Crystal & Symmetry & Case & Method & Ionization potential [eV] \\
\hline
(101)-oriented O$_{2}$Si surface & P2$_{1}$/c, no. 14 & - & ML-r²SCAN & 7.9 \\
(0001)-oriented B$_{6}$Ca$_{2}$Mg$_{3}$N$_{12}$Na$_{2}$Zn$_{3}$ surface & R$\bar{3}$m, no. 166 & - & ML-r²SCAN & 2.7 \\
(100)-oriented S$_{3}$Sc$_{2}$ surface & C2/m, no. 12 & - & ML-r²SCAN & 6.2 \\
(100)-oriented CaMnO$_{8}$P$_{2}$ surface & C2/m, no. 12 & - & ML-r2SCAN+U & 8.2 \\
AgCdGaSe3 & I-42d & (100) surface & ML-r2SCAN+rVV10 & 5.8 \\
(0001)-oriented Li$_{2}$Se surface & P6$_{3}$/mmc, no. 194 & - & ML-r2SCAN+rVV10 & 4.2 \\
(100)-oriented O$_{6}$PTa$_{3}$ surface & Pa$\bar{3}$, no. 205 & - & ML-r²SCAN & 6.0 \\
(120)-oriented InLaO$_{6}$W surface & Pnma, no. 62 & - & ML-r²SCAN & 6.6 \\
(11$\bar{2}$0)-oriented HgMgOSe surface & R3m, no. 160 & - & ML-r2SCAN+rVV10 & 5.3 \\
(001)-oriented AsIn$_{2}$LiSe$_{2}$ surface & I$\bar{4}$m2, no. 119 & - & ML-r2SCAN+rVV10 & 4.7 \\
(010)-oriented HfO$_{16}$Sn$_{5}$Sr$_{4}$ surface & Cmmm, no. 65 & - & ML-r²SCAN & 5.4 \\
(11$\bar{1}$)-oriented Al$_{9}$B$_{3}$In$_{3}$O$_{24}$Sc surface & P1, no. 1 & - & ML-r²SCAN & 6.7 \\